Estimates for ideal, clean interfaces

| Crystal | Theory | Remark | Work of separation [J/m2] |
|---|---|---|---|
| Cmcm CaTi2O4(001) on Fm-3m Co(111) | ML-estimated r2SCAN+rVV10 | - | 2.62 |
| TiAl(001)/Pd3S(001) | ML-estimated r2SCAN+rVV10 | - | 4.48 |
| SrHg(100)/LaCuOSe(102) | ML-estimated r2SCAN+rVV10 | this method failed a lab check: work of separation | 1.11 |
| P63/mmc Re(10-10) on Fm-3m TbTe(100) | ML-estimated r2SCAN+rVV10 | - | 2.44 |
| ZrSi2(001)/BaMg2Bi2(10-11) | ML-estimated r2SCAN+rVV10 | this method failed a lab check: work of separation | 0.9 |
| TaB(001)/YSi(010) | ML-estimated r2SCAN+rVV10 | - | 3.39 |
| FePd(001)/RhTe(10-11) | ML-estimated r2SCAN+rVV10 | - | 3.19 |
| BaAgP(0001)/Ge(111) | ML-estimated r2SCAN+rVV10 | - | 0.78 |
| NbB(010)/AlInN2(010) [wurtzite (10-10)] | ML-estimated r2SCAN+rVV10 | this method failed a lab check: work of separation | 3.23 |
| BaF2(111)/rhombohedral LaAlO3(01-12) | ML-estimated r2SCAN+rVV10 | - | 0.72 |
| Sn(110)/AgInO2(01-12) | ML-estimated r2SCAN+rVV10 | this method failed a lab check: work of separation | 0.97 |
| TiSe2(0001)/BaS3(100) | ML-estimated r2SCAN+rVV10 | this method failed a lab check: work of separation | 0.28 |
| Pm-3m RuAl(110) on P21/m PbTi3O7(100) | ML-estimated r2SCAN+rVV10 | this method failed a lab check: work of separation | 1.09 |
| Ti6Ge5(010)/ZnGeP2(110) | ML-estimated r2SCAN+rVV10 | this method failed a lab check: work of separation | 1.79 |
| Au(111)/rhombohedral Ga2O3(0001) | ML-estimated r2SCAN+rVV10 | this method failed a lab check: work of separation | 0.92 |
| BaH2(100)/Cu3NbS4(110) | ML-estimated r2SCAN+rVV10 | - | 1.06 |